Estimates, from a fitted model

Columns: ML-estimated lattice parameter a [angstroms]; ML-estimated bulk modulus [GPa]; ML-estimated modulus of rigidity [GPa]; ML-estimated average volume per atom [Å³]
Zn0.98Cr2Cu0.02Se4 (Fd-3m), 10.7, 77, 33.2, 20.7
Nd2Fe15.07Cr1.93 (R-3m), 7.5, 117, 55, 13.98
YS6 (R-3m), 9.8, 19.0, 10.8, 24.1
MoPtIr2 (P63/mmc), 3.43, 321, 174, 14.42
CsFeB0.3N0.7O3 (P-6), 8.2, 46.5, 18.1, 16.91
Ta3GeN (I4/mcm), 5.39, 258, 114, 14.17
HoBPt3 (Pm-3m), 4.06, 193, 77, 15.19
SrMg1.3Ga0.7 (P4/nmm), 5.89, 30.9, 17.7, 29.5
KCa2Ta3O10 (P4/mmm), 4.01, 101, 66, 13.83
Mg3V (Pm-3m), 4.01, 55, 34.6, 19.68
YbNi2B2Sb (I4/mmm), 3.98, 135, 58, 13.40
BaMo6Pd (Pm-3), 6.19, 168, 67, 17.69
CrRe2O6 (P42/mnm), 4.38, 239, 109, 10.37
Mn2CdSn (I-4m2), 5.14, 60, 32.8, 18.34
Sr2MgC6N6S6 (R-3), 10.0, 23.9, 14.6, 18.36
Mg2AuP (F-43m), 6.12, 74, 35.6, 18.21